Rough figures, taken from calculations and perturbed at random.

This section concerns a bilayer with SnSe2 on top of SnS2, whose CBO (SnSe2 relative to SnS2) in approximate r2SCAN+rVV10 with HSE06 band edges is about -0.45 eV.
Note on N on O's site next to Zr on Al's site in alpha-Al2O3 (R-3c): (-1/-2) CTL above the VBM with approximate DFT-r2SCAN is about 7.6 eV.
In this work, the minimum computed energy of the pair at 4.37 Å relative to the pair at its shortest separation (total charge +3) for a pair made of an O vacancy defect and substitutional Nb on the Ti site in antiferrodistortive SrTiO3 (remark: sensitive to the host's soft mode; the perfect host can distort, which the reference lacks) at the approximate DFT-r2SCAN level is -0.6 eV.
The approximate DFT-r2SCAN result for the vacancy–solute binding energy (positive values indicate attraction) of Vac_Ti-mediated Cr_Ti diffusion in Ti (P6_3/mmc, No. 194, hcp) is about 0.12 eV.
Note on BeS (110) (F-43m) grown on ZrO2 (100) (Pca2_1): W_sep with approximate r2SCAN+rVV10 is about 1.2 J m-2.
At the approximate HSE06+SOC level, the CBO (In0.125Al0.875As relative to In0.875Ga0.125P) for the interface of InxGa1−xP (x = 0.875) with InxAl1−xAs (x = 0.125) on a (001) In0.6875Al0.3125P substrate is about 0.62 eV.
Approximate r2SCAN (Ansatz, on VASP's structure) | Ga_Si in the film at the a-Ti0.50Si0.50/Si interface (sample 6, site 1, neighbors: 2 Ti, 4 Si) | ΔSBH for electrons | 0.06 eV
Note on Al_Ge or Al_Si at the Si0.75Ge0.25/Si(001) interface (2D concentration of 1.69×10¹⁴ atoms per cm²) (remark: the alloy is an ordered stand-in): interfacial segregation energy (Si bulk reference) with approximate DFT-HSE06 is -0.2 eV.
With exchange and correlation described by approximate DFT-HSE06, the Eb (energy cost of separating the pair) for (Ge_Si-Cu_i)^{•} from Ge_Si^{×} + Cu_i^{•} for a pair made of Cu at an interstitial site and substitutional Ge on the Si site in alpha-quartz SiO2 is 0.16 eV.
The approximate r2SCAN+rVV10 with HSE06 band edges functional places the VBO (SiH relative to InSe) for a bilayer with InSe on top of SiH (remark: this method failed a lab check: barrier for holes) at about 0.36 eV.
For a film of BiF3 (010) (Pnma) on SiC2N4 (100) (Pn-3m), we find the approximate r2SCAN+rVV10 with HSE06 band edges VBO (BiF3 relative to SiC2N4) to be about -1.82 eV.
For Vac_Si-mediated As_Si diffusion in C1 Si1 (F-43m, No. 216, 3C, net charge 0, unpaired electrons: 1), we find the approximate DFT-HSE06 energy at the top of the highest solute-atom jump to be 4.50 eV.
The approximate DFT-HSE06 data give the Eb (energy cost of separating the pair) for (N_O-Vac_Ga)^{••••} from N_O^{••••} + Vac_Ga^{×} for a pair made of a Ga vacancy defect and substitutional N on the O site in Ga1 In1 O4 Zn1 (P2/m, No. 10, modeled as an ordered alloy) (remark: the host may rearrange around N_O–v_Ga(+4); N_O–v_Ga(+4) may not be converged; N_O(+4) may not be converged; the host may rearrange around v_Ga(0); v_Ga can rearrange into a lower defect) as 5.97 eV.
Modelling Al on Si's site next to As on Si's site in alpha-quartz SiO2 (P3221) with approximate DFT-HSE06, one finds that the Eb (energy cost of separating the pair) for (Al_Si-As_Si)^{×} from Al_Si′ + As_Si^{•} is 1.53 eV.
What does approximate DFT-r2SCAN give for the E_seg,min of Mg in Pd at 650 K? -0.18 eV.
For the interface of GaAs with Al0.5Ga0.5As0.875Sb0.125 on a (001) GaAs substrate, the VBO (GaAs relative to Al0.5Ga0.5As0.875Sb0.125) at the approximate HSE06+SOC level of theory is 0.0 eV.
